Approximate values: calculated results with some random noise added.

At the approximate DFT-r2SCAN level, the transition level above valence band (+1/0) for Sc_Hf-Ta_Hf in monoclinic HfZrO4 (Pc, No. 7, ordered alloy) is 0.0 eV.
We report the approximate DFT-HSE06 binding energy (positive if they attract) (between neutral defects) for O_N-O_N in wurtzite GaN as about -0.22 eV.
With approximate DFT-HSE06, the transition level above valence band (+1/0) for Al on Zr's site next to Ca on Zr's site in monoclinic ZrO2 (P21/c) (remark: the host may rearrange around Al_Zr–Ca_Zr(+1); a lower state of Al_Zr–Ca_Zr(+1) may be missing; the host may rearrange around Al_Zr–Ca_Zr(0)) is 0.7 eV.
Approximate r²SCAN with HSE06 band edges puts the electron barrier for a film of Sc5Si3 on Si(100), with interfacial Sr (remark: this method failed its lab check) at 0.82 eV.
The energy relative to the main interface site (in place of Si, in the second atomic layer of Si) that approximate DFT-HSE06 assigns to an interfacial S_Ge or S_Si defect in the Ge/Si(111) heterostructure (1.95×10¹⁴/cm²) is about 0.00 eV.
When C on O's site next to Si on Hf's site in monoclinic HfO2 (P21/c) is treated with approximate DFT-HSE06, the metastable transition level below conduction band (0/-1) is about 2.46 eV.
With the approximate DFT-r2SCAN functional, the valence band offset (Ge less Si) for the interface of Ge on Si(110) works out to about 1.02 eV.
The approximate HSE06+SOC data give the segregation energy from the bulk for S for Si in plane 4 (site 2, with 2 Ge and 2 Si as neighbours) at a contact of amorphous Ti0.50(Si,Ge)0.50 on Si0.5Ge0.5, sample 13 as -1.42 eV.
If you need the shift of the electron barrier for a-Ti0.62(Si,Ge)0.38/Si0.5Ge0.5 contact sample #1 with Si-site P (plane 1, site #3, neighbors 2 × Ti, 1 × Ge, 2 × Si), approximate r²SCAN (VASP, relaxed) gives -0.20 eV.
The entry for Ti migration by the vacancy mechanism in Ni (Fm-3m, fcc, on Ni's site, paired with a vacancy of Ni) records the approximate DFT-r2SCAN activation energy of diffusion as 2.59 eV.
Here the partition energy (inside In0.5Ga0.5P less inside GaAs) for substitutional Si on the Ga or In site at the In0.5Ga0.5P/GaAs(001) heterointerface (1.56×10¹⁴/cm²) is given by approximate DFT-HSE06 as about -0.27 eV.
If approximate PBE0 is used for Li on Al's site next to Li on Al's site in wurtzite AlN (P63mc) (remark: Li_Al–Li_Al can rearrange into a lower defect), the resulting transition level above valence band (-2/-3) is 2.8 eV.
Estimated hole barrier from the lower sheet into the upper for PtTeSe on Cu2WS4 (remark: this method failed a lab check: barrier for holes) (approximate r²SCAN+rVV10 with HSE06 band edges): about -0.7 eV.
